Machine-learning estimates, not calculations

surrogate r2SCAN+rVV10 gives PtSi(011) covered by Hf(0001) (remark: this method has passed no lab check, and failed one on pairs that react) a W_sep of 3.8 J m-2. surrogate r2SCAN+rVV10 predicts that cubic Ir₃Ge₇(110) deposited on tetragonal FePt(101) has a W_sep of 2.8 J m-2. surrogate r2SCAN+rVV10 predicts that cubic V₃Si(111) deposited on cubic Ge(111) (remark: this method failed a lab check: work of separation) has a W_sep of 3.6 J m-2. surrogate r2SCAN+rVV10 predicts that Pbam Ru5Si3(110) on P-4m2 CdZnTe2(100) [zincblende (110)] (remark: this method failed a lab check: work of separation) has a W_sep of 1.8 J m-2. surrogate r2SCAN+rVV10 gives cubic Rh(100) deposited on rhombohedral RbLuSe₂(0001) (remark: this method failed a lab check: work of separation) a W_sep of 0.5 J m-2. surrogate r2SCAN+rVV10 gives orthorhombic ScGe₂(021) deposited on cubic ZrN(100) a W_sep of 1.9 J m-2. surrogate r2SCAN+rVV10 predicts that NiSi(210) covered by Cr(110) (remark: this method has passed no lab check, and failed one on pairs that react) has a W_sep of 3.7 J m-2. surrogate r2SCAN+rVV10 predicts that Cmcm Fe3Al2Si4(001) on P21/m MoTe2(001) has a W_sep of 1.3 J m-2.